formula  space group  system  theory  ionization energy [eV]
Al2 C6 N15 Si1 Yb4(10-11) surface  No. 167  from the bulk band edges  ML-HSE  5.10
Mg2 Mn1 O6 W1(3-2-12) surface  No. 146  from the bulk band edges  ML-HSE  6.59
BaV2O6  Pnma  (001) surface, from the bulk band edges  ML-HSE  7.95
Bi4 O18 Si5 Sn1(10-1) surface  No. 6  from the bulk band edges  ML-r²SCAN  7.22